Machine-learning estimates for materials that may not exist (not simulated directly)

BaGd2PtO5 in P4/mbm, No. 127 was studied in ML-r2SCAN, where its energy difference from the first conduction band to the next with the same spin equals 0.10 eV. Within ML-r2SCAN+rVV10, Pb2YGeS5 in P4/mmm, No. 123 is found to have an elastic tensor component C66 of 27.8 GPa. Within ML-r2SCAN, K2Sc2P2O in I4/mmm, No. 139 is found to have an electron effective mass in the ab plane of 0.256 m_0. Within ML-r2SCAN+rVV10, SiAsO3F in P21/c, No. 14 (evaluated at temperature T = 300 K) is found to have a 90% thermal conductivity accumulation frequency of 250 1/cm. Within ML-r2SCAN, AuTeRu4 in C2/m is found to have an incompressibility K of 155 GPa. Pb8O7S in Pm was studied in ML-r2SCAN+rVV10, where its estimated SOC-corrected minimum direct gap equals 1.85 eV. Within ML-r2SCAN+rVV10, CaSb2As in C2/m, No. 12 is found to have a reflectance at a wavelength of 650 nm of 52.7 %. KSr(BH4)3 in Pna21, No. 33 was studied in ML-r2SCAN, where its hole–LO-phonon Fröhlich coupling αh equals 11.4. Cmcm VB(010) on I41/amd TiO2(112) was studied in ML-r2SCAN+rVV10, where its closest atomic contact across the interface equals 1.81 Å. Within ML-r2SCAN, LaPdMo in Pc is found to have a Debye characteristic temperature of 211 K. Within ML-r2SCAN+rVV10, Ba2LaPd in Immm, No. 71 is found to have a hyperbolic bandwidth of 0.000 eV. HfO2(110) [Pca21] covered by RbBr(100) [Fm-3m] was studied in ML-r2SCAN+rVV10 with HSE06 band edges, where its conduction band discontinuity ΔEc (positive if higher in RbBr) equals -0.77 eV. Within ML-r2SCAN, Li4ZrTiN4 in P-3m1, No. 164 is found to have a net magnetic moment μ of 0.000 Bohr magnetons per atom. Within ML-r2SCAN, LuSmGa2O6 in P21/m, No. 11 is found to have an average volume per atom of 11.2 Å³ per atom. Within ML-r2SCAN, Ag3Mg4Ru8 in Pm-3m is found to have a Young's modulus of elasticity of 159 GPa. Within ML-r2SCAN, against HSE06's band edges, Zn on the Ga site (Zn_Ga) in Ca5Ga6O14 in Cmc21, No. 36 is found to have a deepest defect level measured from the nearest band edge of 1.64 eV.